Estimated by a model fitted to DFT

monoclinic HfO2 (space group P21/c), K on Hf's site next to La on Hf's site
functional: ML-predicted hybrid DFT (HSE06)
E_bind for K(Hf) (q = -3) + La(Hf) (q = -1) ⇌ (K(Hf)-La(Hf)) (q = -4) (> 0 is attractive): -0.3 eV